According to ML-r2SCAN+rVV10, the (111) surface of K6Zn3InGa2H3S12 (space group Pmm2) has a surface energy of 0.45 J/m². At the ML-r2SCAN+rVV10 with HSE06 band edges level, Ir(111) in contact with X1 oxyorthosilicate-structured La2SiO5(100) shows an electron barrier of 3.47 eV. At the ML-HSE06 level, As2CrO7Zn (space group C2, no. 5) (remark: without LO-TO splitting) shows a top optical phonon of 918 cm⁻¹. According to ML-r2SCAN, amorphous Hf0.73La0.15Al0.12Ox (remark: a learned potential made the glass) has a static dielectric constant of 19.0. At the ML-r2SCAN+rVV10 level, Al8CsGa2P13SnZn2 (space group Ama2, no. 40) (temperature: 300 K) shows an isotopically pure lattice thermal conductivity of 9.1 W/(m K). According to ML-r2SCAN and HSE06, Na2O3Pb (space group C2/m, no. 12) has a static permittivity of 11.9. At the ML-r2SCAN+rVV10 level, a cubic RuSi(100)/hexagonal WSe2(0001) junction (remark: this method failed a lab check) shows a work of separation of 0.85 J/m². At the ML-HSE06 level, Gd2ZnZrO6 (space group P21/c) shows an electronic permittivity of 4.26. At the ML-r2SCAN level, amorphous SiO2/HfO2 with an oxide layer of 50% Ga and 50% Ra (remark: a learned potential made the glass; this method failed a lab check; the HfO2 is largely crystalline) shows a threshold shift of -0.662 V. According to ML-r2SCAN with HSE06's shift, amorphous hafnium lanthanum oxynitride (Hf0.75La0.25O1.12N0.503) (remark: a learned potential made the glass; this method failed a lab check) has a predicted Tauc gap of 3.58 eV. According to ML-r2SCAN, Pu2SrZn (space group R3m, no. 160) has an energy of formation of -0.03 eV per atom. At the ML-r2SCAN+rVV10 level, BaCaS3Te8 (space group P-6, no. 174) shows an energy of formation of -0.63 eV per atom. At the ML-r2SCAN+rVV10 level, Nb7SSe2 (space group C2/m, no. 12) shows a bulk modulus of 142 GPa. At the ML-r2SCAN+rVV10 with HSE06 band edges level, the hexagonal Mg(0001)/cubic FeS2(100) contact (remark: this method failed a lab check) shows an electron barrier of 0.39 eV. According to ML-r2SCAN+rVV10, Cl2CsCu2I (space group P2_1/m, no. 11) has a hole mass of 5.4 m_e. According to ML-r2SCAN+U, CoO6PuSr (space group P-31c, no. 163) has a bulk modulus of 102 GPa.